crystal, symmetry, functional, estimated slope of E_g versus the natural logarithm of volume [eV]
cubic FrCaH3, "Pm-3m, cubic", ML-r²SCAN, 0.38
C20H24Mo2N2Au8, P-1, ML-r2SCAN+rVV10, 1.01